Machine-learning estimates, not calculations

We ran surrogate HSE06 on a bismuth–selenium defect pair (Bi_Ge–Se_Si) in zinc blende SiGe (ordered alloy structure) and found that its binding energy E_b (isolated defects minus complex) for (Bi_Ge–Se_Si)[+2] formed from Bi_Ge[+1] + Se_Si[+1] is -0.13 eV.

We ran estimated HSE06 on a boron–cadmium defect pair (B_Al–Cd_Al) in α-Al2O3 in R-3c and found that its binding energy E_b (isolated defects minus complex) for (B_Al–Cd_Al)[+1] formed from B_Al[+1] + Cd_Al[0] is 0.73 eV.

When an oxygen–scandium defect pair (O_In–Sc_In) in ZnGaInO4 in P2/m (ordered alloy structure) is calculated with ML-estimated HSE06, the binding energy E_b (isolated defects minus complex) for E_F at the VBM is 0.3 eV.

We ran estimated r2SCAN on gallium interstitial migration in ZnTe in F-43m (zinc-blende, q = +1) and found that its migration barrier is 0.98 eV.

When Te on C's site next to a vacancy of C in C in Fd-3m is calculated with ML-predicted HSE06 (remark: shallow levels aren't counted), the (0/-1) level relative to the valence band maximum is 3.17 eV.

We ran ML-estimated HSE06 on F migration by the interstitial mechanism in Sc2O3 in Ia-3 (bixbyite, charge -1) and found that its migration barrier is 1.65 eV.

When an yttrium–lithium defect pair (Y_Ge–Li_i) in hexagonal GeO2 is calculated with ML-predicted HSE06 (remark: shallow levels aren't counted), the (+1/0) level relative to the valence band maximum is 1.26 eV.

When a phosphorus–strontium defect pair (P_O–Sr_La) in rhombohedral perovskite AlLaO3 is calculated with estimated HSE06, the binding energy E_b (isolated defects minus complex) for (P_O–Sr_La)[+2] formed from P_O[+3] + Sr_La[-1] is 0.69 eV.